All results below come from a machine-learned surrogate that estimates what the named method would give; none is a calculation or measurement. Some random noise has been added.

The value we adopt for the surrogate r2SCAN+rVV10 relaxed separation work of the Y(0001)/HfC(001) (rock salt structure) interface with 3.7e14 P atoms per square centimetre (remark: this method has passed no lab check, and failed one on pairs that react) is 2.37 J m-2.
For the relaxed separation work (lower of the values for leaving the impurity on the film or on the substrate) for AgMg(110) on TiSi-terminated Ti5Si3(10-11) (Mn5Si3 structure) with F at an areal density of 13.1 nm^-2 between them (remark: this method has passed no lab check, and failed one on pairs that react), the surrogate r2SCAN+rVV10 value is 1.3 J m-2.
This section concerns the interface between Mo(110) and ZrN(110) (rock salt structure) containing Cl at 6.8 atoms per nm² (remark: this method has passed no lab check, and failed one on pairs that react), whose relaxed adhesion energy (work per area to split the interface, minimized over which surface keeps the impurity) in surrogate r2SCAN+rVV10 is 0.8 J m-2.
The surrogate r2SCAN+rVV10 functional places the interfacial work of separation for a layer of Au(001) on a substrate of LiTaO3(10-10) (lithium niobate structure) with a sheet density of 1.2e15 Si atoms per cm² sandwiched between them (remark: this method failed a lab check: a work of adhesion's change between two substrates) at 1.2 J m-2.
What does surrogate r2SCAN meta-GGA give for the work of separation of Sn(100) in contact with Ga2O3(100) (β-gallia structure) across an interface containing an amount of H equivalent to 2/3 ML (remark: not checked against measurements)? about 0.0 J m-2.
Modelling Y2Si2O7(110) (thortveitite structure) coated with Pt3Sn(111), with O at 9.5 atoms per nm² at the boundary (remark: not checked against measurements) with surrogate r2SCAN meta-GGA, one finds that the relaxed interfacial work of separation is 0.9 J m-2.
The work of separation (relaxed, with the impurity staying on whichever surface gives the lower energy) for the interface between W(110) and MoN(10-11) (δ-MoN structure) containing Cl impurities at 1.2e15 cm⁻² (remark: this method has passed no lab check, and failed one on pairs that react), according to surrogate r2SCAN+rVV10, is 1.7 J m-2.
